1. CrSH [P3m1]: ML-r²SCAN+rVV10 and r²SCAN maximum longitudinal piezoelectric voltage coefficient 65 mV m/N
2. intermetallic Au2AgGa6 [C2/m]: ML-r²SCAN colour parameter L* 88.1